Surrogate-model predictions

1. K$_2$S(111) (Fm$\bar{3}$m) on a K$_2$Se(111) (Fm$\bar{3}$m) substrate: ML-estimated r²SCAN+rVV10 work of separation 0.53 J/m²
2. RuO$_2$(100) (P4$_2$/mnm) on a BaMg$_2$P$_2$(0001) (P$\bar{3}$m1) substrate: ML-estimated r²SCAN+rVV10 (remark: this method failed a lab check: work of separation) work of separation 1.36 J/m²